Machine-learning estimates, not calculations

compound, method, remark, interfacial work of separation [J/m²]
film of SnO₂(100) on Sr₄P₂O(001), ML-estimated r2SCAN+rVV10, -, 1.3
I4/mcm Ta2B(001) on P63mc KSnAs(10-10), ML-estimated r2SCAN+rVV10, this method failed a lab check: work of separation, 2.32